Crystal & Space group & Functional & Long-wavelength index of refraction \\
\hline
Rb$_{2}$Pt$_{2}$O$_{5}$ & C2/m, #12 & ML-r2SCAN shifted to the HSE06 gap & 2.2 \\
MgFeSbO$_{5}$ & C2/c, #15 & ML-r2SCAN+U shifted to the HSE06 gap & 1.9 \\
C$_{9}$H$_{3}$Ca$_{2}$FO$_{6}$ & C2/c, #15 & ML-r2SCAN+rVV10 shifted to the HSE06 gap & 1.8 \\
CaAlMoF$_{9}$ & C2/c, #15 & ML-r2SCAN+U shifted to the HSE06 gap & 1.48 \\
CaInIO6 & P-31c & ML-r2SCAN shifted to the HSE06 gap & 1.8 \\
CuTa2O6 & Cmmm & ML-r2SCAN shifted to the HSE06 gap & 2.2 \\
Li$_{4}$SiO$_{4}$ & P4$_{2}$/n, #86 & ML-r2SCAN shifted to the HSE06 gap & 1.58 \\
BiAu$_{3}$O$_{4}$F$_{4}$ & P$\bar{3}$1m, #162 & ML-r2SCAN shifted to the HSE06 gap & 2.2 \\
Mg7Ni5O12 & C2 & ML-r2SCAN+U shifted to the HSE06 gap & 1.9 \\
Rb$_{6}$Ba$_{8}$Na$_{4}$Sb$_{9}$Au$_{3}$ & R3m, #160 & ML-r2SCAN+rVV10 shifted to the HSE06 gap & 3.0 \\
PrH$_{3}$ & Pnma, #62 & ML-r2SCAN shifted to the HSE06 gap & 2.6 \\
Li$_{2}$In$_{2}$SiSnS$_{8}$ & Imma, #74 & ML-r2SCAN+rVV10 shifted to the HSE06 gap & 2.5 \\
C$_{12}$H$_{16}$SrK$_{2}$N$_{12}$O$_{16}$ & C2/m, #12 & ML-r2SCAN+rVV10 shifted to the HSE06 gap & 1.7 \\
LaH$_{13}$C$_{11}$Se$_{2}$O$_{8}$ & Cmc2$_{1}$, #36 & ML-r2SCAN+rVV10 shifted to the HSE06 gap & 1.7 \\
MgHfSb$_{2}$O$_{8}$ & Immm, #71 & ML-r2SCAN shifted to the HSE06 gap & 1.9 \\
C6H6CuN8O4 & P21/c & ML-r2SCAN+rVV10 shifted to the HSE06 gap & 1.7 \\
In4Cu3NdO12 & Im-3 & ML-r2SCAN+U shifted to the HSE06 gap & 2.4 \\
Zn$_{2}$MgZrO$_{6}$ & P2$_{1}$/c, #14 & ML-r2SCAN+U shifted to the HSE06 gap & 2.1 \\
AgCrZrS$_{4}$ & Cm, #8 & ML-r2SCAN shifted to the HSE06 gap & 3.0 \\
CsNa$_{4}$NbO$_{5}$ & P$\bar{6}$m2, #187 & ML-r2SCAN shifted to the HSE06 gap & 1.8 \\
SrTiO$_{3}$ & R$\bar{3}$c, #167 & ML-r2SCAN shifted to the HSE06 gap & 2.3 \\
Ti$_{2}$N$_{2}$S & P$\bar{3}$m1, #164 & ML-r2SCAN shifted to the HSE06 gap & 3.4 \\
Sr3Ti2O7 & I4/mmm & ML-r2SCAN shifted to the HSE06 gap & 2.1 \\
Zr$_{2}$N$_{2}$O & P$\bar{3}$m1, #164 & ML-r2SCAN shifted to the HSE06 gap & 2.7 \\